ML estimates (not simulated directly)

With ML-r2SCAN+rVV10, we obtain for Pm-3m TiRu(110) on P4/mmm MnPt(110) (remark: this method failed a lab check) a work of separation of 4.4 J/m². With ML-r2SCAN meta-GGA, we obtain for the neutral point defect V_N in trigonal Al2Be2CaN4 [P-3m1] (N-rich) a formation energy of 4.9 eV. With ML-r2SCAN meta-GGA, we obtain for monoclinic VCoNaSe3 [P21/m] a formation energy of -0.8 eV/atom. With ML-r2SCAN meta-GGA, we obtain for Y6Sc2Zn [P42/mnm] a bulk modulus of 45 GPa. With ML-r2SCAN with HSE06 band edges, we obtain for O on Na's site in NaV2O5 [C2/m] (remark: further charges may be stable) a transition level above valence band (+1/0) of 0.9 eV. With ML-r2SCAN+rVV10, we obtain for amorphous B64Fe24Ti12 oxide (remark: a learned potential made the glass) a density of 2.8 g/cm³. With ML-r2SCAN+rVV10, we obtain for amorphous Al47In28W25 oxide (remark: a learned potential made the glass) a density of 5.4 g/cm³. Calculations on tetragonal ZnIr4Sc5 (111) [P4/mmm] with ML-r2SCAN meta-GGA yield a work function of 3.7 eV. Calculations on a Mg0.375Hg0.625Se/MgSe heterostructure on a (110) ZnTe substrate with ML-HSE06 with spin–orbit coupling (remark: this method failed a lab check) yield a hole barrier from the first layer into the second of 0.8 eV. With ML-r2SCAN+rVV10, we obtain for the (10-14) surface of Cr6O [R-3] a surface energy of 2.3 J/m2. Calculations on orthorhombic VMn2ZrP2 [Pnma] with ML-r2SCAN meta-GGA yield a formation energy of -0.9 eV/atom. Calculations on Ag(001) on Bi2O3(−101) (bismite structure) with ML-r2SCAN+rVV10 with HSE06 band edges yield an electron barrier of 1.4 eV. With ML-r2SCAN+rVV10, we obtain for hexagonal AlCa3P3 [P63/m] a bulk modulus of 51 GPa. Calculations on Ru alloyed with Sr (T = 600 K) with ML-r2SCAN meta-GGA yield a free energy of segregation to grain boundaries of -1.7 eV. With ML-r2SCAN meta-GGA, we obtain for AlGaN2(0001) with a Eu overlayer an interface energy of 0.1 J/m². With ML-r2SCAN meta-GGA, we obtain for trigonal BiLiBa2O6 (01-11) [P3121] (from the bulk band edges) an ionization energy of 5.3 eV. Calculations on Si(001) with a MgB2 overlayer with ML-r2SCAN meta-GGA yield an interface energy of 1.1 J/m². Calculations on monoclinic Mo2GaRbO8 [C2/c] with ML-r2SCAN meta-GGA yield a mean electron effective mass of 5 m_e. With ML-r2SCAN+rVV10, we obtain for melt-quenched amorphous Nb–B–O (20.4 at.% Nb, 11.5 at.% B and 68.2 at.% O) (remark: a learned potential made the glass) a density of 3.6 g/cm³. With ML-r2SCAN meta-GGA, we obtain for Cs2La3Mg2In10 [P212121] an estimated band gap of 0.0 eV. Calculations on Fm-3m ZrN(100) on Fm-3m KF(100) with ML-r2SCAN+rVV10 (remark: this method failed a lab check) yield a work of separation of 0.5 J/m². Calculations on tetragonal BeMgLi2N2 [I-42d] with ML-r2SCAN meta-GGA yield a bulk modulus of 115 GPa. With ML-r2SCAN meta-GGA, we obtain for cubic iron digermanide (111) [Fm-3m] a surface energy of 0.7 J/m2. With ML-G0W0 with spin-orbit coupling, we obtain for triclinic C5H7N3O4 [P-1] an estimated band gap of 5.4 eV. Calculations on monoclinic C22H14Cl2O [Pc] with ML-r2SCAN meta-GGA yield a shear modulus of 4.4 GPa. Calculations on trigonal Ni2GeTe5 [P3m1] with ML-r2SCAN+rVV10 yield a shear modulus of 21 GPa. With ML-HSE06 with spin–orbit coupling, we obtain for an In0.3125Ga0.6875As0.0625Sb0.9375/Ga0.8125Al0.1875Sb heterostructure on a (001) GaSb substrate (remark: this method failed a lab check) an electron barrier from the first layer into the second of 0.3 eV. Calculations on Cs2Sn(CO3)2 [C2/m] with ML-r2SCAN meta-GGA yield a hole mass of 2.5 m_e. Calculations on the Co2FeAl(100)/AlSb(100) interface, coincidence cell 4 with ML-r2SCAN+rVV10 (remark: this method failed a lab check) yield a work of separation of 3.1 J/m². Calculations on monoclinic Sn3NpCa13Na2Te19 (001) [C2/m] (from the bulk band edges) with ML-r2SCAN+rVV10 yield an ionization energy of 4.2 eV. Calculations on orthorhombic CaAsCe2O6 [Pmn21] with ML-r2SCAN+U yield an estimated band gap of 0.6 eV. Calculations on a Sn0.125Ge0.875/Ge0.4375Si0.5625 heterostructure on a (001) Si0.3125Ge0.6875 substrate with ML-HSE06 with spin–orbit coupling (remark: this method failed a lab check) yield a hole barrier from the first layer into the second of 0.7 eV.